Surrogate-model predictions

crystal  system  functional  binding energy, neutral complex from neutral partners [eV]
ferroelectric orthorhombic HfO2  complex of Lu on the Hf site and interstitial Li  surrogate HSE06  5.3